Machine-learning estimates for materials that may not exist (not simulated directly).

ML-DFT-r2SCAN gives the (110) surface of Cr2MoO7 in Cm, #8 a work function of 6.50 eV.